Machine-learning estimates, not calculations

1. Ce(001) on Sr2TiO4(001) (K2NiF4 structure): ML-r2SCAN+rVV10 (remark: this method failed a lab check: a work of adhesion's change between two substrates) ideal work of separation (W_sep) 1.48 J m-2
2. NbP(001) [I4₁md]/ZnO(10-10) [P6₃mc] interface: ML-r2SCAN+rVV10 (remark: this method failed a lab check: work of separation) separation work 2.49 J m-2
3. NiSi(001) [Pnma]/TaB₂(10-11) [P6/mmm] interface: ML-r2SCAN+rVV10 separation work 2.56 J m-2
4. Pt₂Si(100) [I4/mmm]/Ir₃Si(001) [I4/mcm] interface: ML-r2SCAN+rVV10 separation work 3.99 J m-2
5. Mg-terminated KMgF₃(001)–Be(0001) interface: ML-r2SCAN+rVV10 (remark: this method failed a lab check: a work of adhesion's change between two substrates) ideal work of separation (W_sep) 0.37 J m-2
6. YCo₅(0001) [P6/mmm]/SrMg₂Sb₂(0001) [P-3m1] interface: ML-r2SCAN+rVV10 (remark: this method failed a lab check: work of separation) separation work 2.52 J m-2
7. Pm-3n Mo3Si(110) on Im-3m Nb(110): ML-r2SCAN+rVV10 separation work 4.74 J m-2
8. TmAu(110) [Pm-3m]/CuI(110) [F-43m] interface: ML-r2SCAN+rVV10 (remark: this method failed a lab check: work of separation) separation work 1.38 J m-2
9. Ti₃Se₄(10-10) [P6₃/m]/NiSb(0001) [P6₃/mmc] interface: ML-r2SCAN+rVV10 separation work 2.07 J m-2
10. HfSi(110) [Pnma]/In₂S₃(001) [I4₁/amd] interface: ML-r2SCAN+rVV10 (remark: this method failed a lab check: work of separation) separation work 1.33 J m-2
11. Be(0001) on B-ended ScB2(11−21) (aluminium diboride structure): ML-r2SCAN+rVV10 (remark: this method has passed no lab check, and failed one on pairs that react) ideal work of separation (W_sep) 3.71 J m-2
12. YPd₃(100) [Pm-3m]/Ta₂N(11-2-1) [P-31m] interface: ML-r2SCAN+rVV10 separation work 3.94 J m-2
13. Hf₃AlN(010) [Cmcm]/RbCaF₃(110) [Pm-3m] interface: ML-r2SCAN+rVV10 (remark: this method failed a lab check: work of separation) separation work 1.1 J m-2
14. TiN(100) [Fm-3m]/ZrSi₂(021) [Cmcm] interface: ML-r2SCAN+rVV10 separation work 1.53 J m-2
15. 4H-structured SiC(11−20)–Co(0001) interface: ML-r2SCAN+rVV10 (remark: this method failed its lab check) ideal work of separation (W_sep) 3.48 J m-2
16. P63/mmc AgCoO2(10-10) on R-3m CuAlO2(01-12): ML-r2SCAN+rVV10 separation work 1.47 J m-2
17. Al(100) [Fm-3m]/Ta₂Si(211) [I4/mcm] interface: ML-r2SCAN+rVV10 separation work 3.34 J m-2
18. Cs₂TeCl₆(100) [Fm-3m]/Lu₂Ti₂O₇(100) [Fd-3m] interface: ML-r2SCAN+rVV10 separation work 0.67 J m-2
19. RhTe(10-10) [P6₃/mmc]/Bi(0001) [R-3m] interface: ML-r2SCAN+rVV10 separation work 0.45 J m-2
20. CoSi(110) [P2₁3]/ZrB₂(10-11) [P6/mmm] interface: ML-r2SCAN+rVV10 separation work 3.13 J m-2
21. ZrN(100) [Fm-3m]/TiRe(100) [Pm-3m] interface: ML-r2SCAN+rVV10 separation work 6.36 J m-2
22. Ti₂GaC(0001) [P6₃/mmc]/LaN(100) [Fm-3m] interface: ML-r2SCAN+rVV10 (remark: this method failed a lab check: work of separation) separation work 2.51 J m-2
23. ZrRh₃(100) [Pm-3m]/Ca₄P₂O(001) [I4/mmm] interface: ML-r2SCAN+rVV10 (remark: this method failed a lab check: work of separation) separation work 2.14 J m-2
24. CdF₂(111)–V(110) interface: ML-r2SCAN+rVV10 (remark: this method failed a lab check: a work of adhesion's change between two substrates) ideal work of separation (W_sep) 2.34 J m-2